Estimated by a model fitted to DFT

At the surrogate HSE06 level, I on O's site next to interstitial H in HfO2 in Pca21 shows a binding energy (Fermi level at the conduction band's bottom) of 0.55 eV. According to surrogate r2SCAN, Pt in interstitial configuration in the +2 charge state in YOF (rhombohedral) has an activation energy for migration of 1.91 eV. At the estimated HSE06 level, a pair made of a tin dopant on a zinc site and a vanadium interstitial in wurtzite zinc monoxide in #186 shows a pair binding energy (neutral pair from neutral constituents, isolated defects minus complex) of 0.51 eV. At the ML-estimated HSE06 level, Sn replacing a Cu atom paired with an extra, interstitial H atom in cuprite (Cu2O) shows a complex binding energy with E_F at mid-gap of 0.56 eV. At the surrogate HSE06 level, Mn_i in the +1 charge state in InP (zinc-blende) shows a migration barrier of 0.65 eV. At the ML-HSE06 level, one Lu atom in place of a host Al atom as a nearest neighbour of Br occupying one O site in θ-Al2O3 shows an energy released by the reaction Br_O(+1) + Lu_Al(+1) → Br_O–Lu_Al(+2) of 0.33 eV. According to ML-estimated HSE06, the Na_Zr-Nb_Zr pair in monoclinic ZrO2 in P21/c has a binding energy associated with Na_Zr(-3) + Nb_Zr(+1) → Na_Zr–Nb_Zr(-2) of 0.84 eV. According to ML-estimated HSE06, the first-neighbour pair formed by a single Hf atom replacing Al and one Mn atom in place of a host Al atom in wurtzite AlN in P63mc has a binding energy with the Fermi level at mid-gap of 0.75 eV.